A fitted model's guesses for real and hypothetical materials (not first-principles results)

We ran ML-r2SCAN with spin–orbit coupling on K2TeBr6 in P4/mnc and found that its r²SCAN energy gap with spin-orbit interaction is 2.1 eV.

When the cesium cadmium bromide CsCdBr3 in P6_3/mmc is calculated with ML-r2SCAN with spin–orbit coupling, the r²SCAN energy gap with spin-orbit interaction is 3.3 eV.

When YScO4 in P2/c is calculated with ML-r2SCAN with spin–orbit coupling, the r²SCAN energy gap with spin-orbit interaction is 4.0 eV.

When the gallium tantalum oxide GaTaO4 in I4_1/a is calculated with ML-r2SCAN with spin–orbit coupling, the r²SCAN energy gap with spin-orbit interaction is 4.3 eV.

We ran ML-r2SCAN with spin–orbit coupling on the rubidium sodium thallium antimonide Rb2NaTlSb2 in P6_3/m and found that its r²SCAN energy gap with spin-orbit interaction is 0.4 eV.

When Sn4SrTe2Se8 in Cm is calculated with ML-r2SCAN with spin–orbit coupling, the r²SCAN energy gap with spin-orbit interaction is 0.5 eV.

When Nb2OBr8 in P2/c is calculated with ML-r2SCAN with spin–orbit coupling, the r²SCAN energy gap with spin-orbit interaction is 1.9 eV.

When B15H11NO2F5 in F222 is calculated with ML-r2SCAN with spin–orbit coupling, the r²SCAN energy gap with spin-orbit interaction is 4.5 eV.